interface of In<sub>0.1875</sub>Al<sub>0.625</sub>Ga<sub>0.1875</sub>As with Al<sub>0.75</sub>Ga<sub>0.25</sub>As<sub>0.5</sub>P<sub>0.5</sub>, pseudomorphic on GaAs(001) / ML-HSE06+SOC (remark: this method failed a lab check) / E<sub>c</sub>(Al<sub>0.75</sub>Ga<sub>0.25</sub>As<sub>0.5</sub>P<sub>0.5</sub>) - E<sub>c</sub>(In<sub>0.1875</sub>Al<sub>0.625</sub>Ga<sub>0.1875</sub>As): -0.3 eV
Si0.03125Ge0.96875/AlAs0.875P0.125 on GaAs(110) / ML-HSE06+SOC (remark: this method failed a lab check) / E<sub>c</sub>(AlAs<sub>0.875</sub>P<sub>0.125</sub>) - E<sub>c</sub>(Si<sub>0.03125</sub>Ge<sub>0.96875</sub>): 0.0 eV
MgS0.9375Te0.0625/GaP on AlAs(001) / ML-HSE06+SOC (remark: this method failed a lab check) / E<sub>c</sub>(GaP) - E<sub>c</sub>(MgS<sub>0.9375</sub>Te<sub>0.0625</sub>): -0.5 eV
CdSe/AlSb on InAs(001) / ML-HSE06+SOC (remark: this method failed a lab check) / E<sub>c</sub>(AlSb) - E<sub>c</sub>(CdSe): 1.3 eV